Estimates for ideal, clean interfaces

Within ML-predicted r2SCAN+rVV10, MgI$_2$ (0001) on top of CdBr$_2$ (0001) [4H polytype] is found to have a work of interfacial separation of 0.22 J/m2. Within ML-predicted r2SCAN+rVV10, Bi$_4$Se$_3$ (0001) on top of SbI$_3$ (01-12) (remark: this method failed a lab check: work of separation) is found to have a work of interfacial separation of 0.24 J/m2. Within ML-predicted r2SCAN+rVV10, Fd-3m ZrMo2(100) on Pm-3m Cu3Au(110) is found to have a work of interfacial separation of 3.87 J/m2. Ca$_2$Ta$_2$O$_7$ (110) on top of HfS$_3$ (001) was studied in ML-predicted r2SCAN+rVV10, where its work of interfacial separation equals 0.29 J/m2.